Machine-learning estimates, not calculations

| Formula | Theory | Remark | Interfacial work of separation [J m-2] |
|---|---|---|---|
| cubic cobalt disilicide (111)/monoclinic zirconium molybdate (20-1) interface | surrogate r²SCAN+rVV10 | this method failed a lab check: work of separation | 1.6 |